Machine-learning estimates, not calculations

| Formula | Functional | Remark | W_sep [J m-2] |
|---|---|---|---|
| Al(111) on MgSiN2(100) (β-NaFeO2 structure) | surrogate r2SCAN+rVV10 | this method failed its lab check | 1.9 |
| KNdS2(0001) grown on tetragonal germanium dioxide (100) | surrogate r2SCAN+rVV10 | - | 0.3 |
| CuAu(101) grown on Te2SO7(010) | surrogate r2SCAN+rVV10 | this method failed a lab check: work of separation | 0.4 |
| 4H SiC(0001)A on Fm-3m Be2C(111) | surrogate r2SCAN+rVV10 | - | 3.6 |
| holmium monotelluride (100) grown on sodium selenide (111) | surrogate r2SCAN+rVV10 | this method failed a lab check: work of separation | 0.4 |
| titanium carbide (100) grown on rhodium(110) | surrogate r2SCAN+rVV10 | - | 3.4 |
| potassium niobate (100) grown on copper indium oxide (11-20) | surrogate r2SCAN+rVV10 | - | 0.6 |
| MgAu(111) grown on tantalum hemicarbide (10-10) | surrogate r2SCAN+rVV10 | - | 3.4 |
| Ti3AlN(100) grown on terbium(10-10) | surrogate r2SCAN+rVV10 | - | 2.5 |
| Pm-3n Nb3Sn(100) on Cmc21 K2Se3(010) | surrogate r2SCAN+rVV10 | this method failed a lab check: work of separation | 2.8 |
| Fm-3m Au(100) on Fm-3m InTe(111) | surrogate r2SCAN+rVV10 | - | 1.7 |
| F-43m TiNiSn(100) on Fd-3m CoAl2O4(100) | surrogate r2SCAN+rVV10 | - | 2.8 |
| P63/mmc NiSb(10-10) on Cmcm ZrGe2(001) | surrogate r2SCAN+rVV10 | - | 1.3 |
| I41md NbAs(101) on C2/m SrBi2O4(100) | surrogate r2SCAN+rVV10 | this method failed a lab check: work of separation | 0.6 |
| zirconium dodecaboride (110) grown on vanadium(110) | surrogate r2SCAN+rVV10 | - | 6 |
| Zr3Al3C5(0001) grown on thorium diselenide (001) | surrogate r2SCAN+rVV10 | this method failed a lab check: work of separation | 1.5 |
| molybdenum monocarbide (10-10) grown on holmium monosulfide (100) | surrogate r2SCAN+rVV10 | - | 2.2 |
| tin(110) grown on Pd3Te2(110) | surrogate r2SCAN+rVV10 | - | 1.8 |
| nickel germanide (001) grown on ditantalum nitride (10-10) | surrogate r2SCAN+rVV10 | - | 3.1 |
| Sc5Ge3(10-10) grown on tetragonal barium titanate (100) | surrogate r2SCAN+rVV10 | this method failed a lab check: work of separation | 2.7 |
| I-43d Sc4C3(100) on Immm K2PtS2(001) | surrogate r2SCAN+rVV10 | - | 1.3 |
| monoclinic gallium oxide (100) grown on cubic copper(I) iodide (110) | surrogate r2SCAN+rVV10 | - | 0.2 |
| Pt3Si(11-1) grown on PtCoO2(01-12) | surrogate r2SCAN+rVV10 | - | 2.2 |
| AgCd2GaS4(110) grown on monoclinic gallium oxide (100) | surrogate r2SCAN+rVV10 | - | 0.4 |